# Output of a DFT surrogate for materials that may not exist

crystal & symmetry & case & theory & formation enthalpy [eV] \\
\hline
NiSi & Pnma & neutral Si vacancy, Si-rich & ML-r2SCAN & 1.75 \\
FrTaTeO$_{6}$ & Imma, no. 74 & neutral oxygen vacancy, oxygen chemical potential at its upper limit & ML-r2SCAN+rVV10 & 2.60 \\